Estimated by a model fitted to DFT

Within ML-estimated r2SCAN+rVV10, LaRh(010) [Cmcm] on PtGe(001) [Pnma] is found to have a work of separation per unit area of 2.49 J m⁻².
Zr3AlN(010) [Cmcm] on CaCN2(11-20) [R-3m] was studied in ML-estimated r2SCAN+rVV10 (remark: this method failed a lab check: work of separation), where its work of separation per unit area equals 1.31 J m⁻².
Within ML-estimated r2SCAN+rVV10, AgMg(110) on ilmenite-structured MgTiO3(0001) (remark: this method failed a lab check: a work of adhesion's change between two substrates) is found to have an interface separation energy of 1.14 J m⁻².
Ti3AlC(100) [Pm-3m] on Li3NbO4(100) [I-43m] was studied in ML-estimated r2SCAN+rVV10 (remark: this method failed a lab check: work of separation), where its work of separation per unit area equals 2.51 J m⁻².
Within ML-estimated r2SCAN+rVV10, La(111) on IrO2(101) (rutile structure) (remark: this method has passed no lab check, and failed one on pairs that react) is found to have an interface separation energy of 5.14 J m⁻².
BaNb7O9(001) [P4/mmm] on NbFeSb(100) [F-43m] was studied in ML-estimated r2SCAN+rVV10 (remark: this method failed a lab check: work of separation), where its work of separation per unit area equals 1.7 J m⁻².
Within ML-estimated r2SCAN+rVV10, Nb4O5(101) [P42/nmc] on Y5Ge3(10-10) [P63/mcm] is found to have a work of separation per unit area of 3.26 J m⁻².
Within ML-estimated r2SCAN+rVV10, LaBO3(011) [Pnma] on Bi2GeTe4(0001) [R-3m] is found to have a work of separation per unit area of 0.3 J m⁻².